formula	space group	method	predicted energy band gap [eV]
Cs2Zr4Zn9Rh2S21	Imm2	ML-HSE	1.6
Sb4Te8As12SeS3	P1	ML-HSE	0.8